Learned estimates of DFT results for real and hypothetical materials (not first-principles results):

LaGaMg4BiSb3 [P3m1] by ML-hybrid DFT (HSE06) → predicted VBM–CBM gap 0.45 eV
CsTlSiS3 [C2/m] by ML-G0W0 with spin-orbit coupling → predicted VBM–CBM gap 4.07 eV
C11H14ClN3O3S [P-1] by ML-hybrid DFT (HSE06) → predicted VBM–CBM gap 3.86 eV
InMoO4 [I41/a] by ML-GW (G0W0 from r²SCAN) → predicted VBM–CBM gap 1.46 eV
Ag3AuZn2Ge2Se8 [P-4] by ML-hybrid DFT (HSE06) → predicted VBM–CBM gap 0.94 eV
K2CdTe2 [Cmc21] by ML-hybrid DFT (HSE06) → predicted VBM–CBM gap 2.05 eV
CrAgB2MoO6 [P-1] by ML-hybrid DFT (HSE06) → predicted VBM–CBM gap 2.45 eV
C17H12ClN3O5 [P-1] by ML-hybrid DFT (HSE06) → predicted VBM–CBM gap 2.87 eV
LaAgZnAs2 [P3m1] by ML-DD-RSH-CAM with spin-orbit coupling → predicted VBM–CBM gap 0.68 eV
Ca7ZnO8 [C2/m] by ML-hybrid DFT (HSE06) → predicted VBM–CBM gap 5.17 eV
YPdSn [P63/mmc] by ML-hybrid DFT (HSE06) → predicted VBM–CBM gap 0.00 eV
Na4Hg3Bi3As3Cl2O16 [P-1] by ML-hybrid DFT (HSE06) → predicted VBM–CBM gap 3.63 eV